Formula & Symmetry & Theory & Shear modulus [GPa] \\
\hline
O$_3$Pb$_2$Rb$_2$ & R$\bar{3}$m & ML-r²SCAN+rVV10 & 16.4 \\
C$_{10}$H$_{16}$BrCuN$_4$S$_2$ & C2/c & ML-r²SCAN+rVV10 & 5.6 \\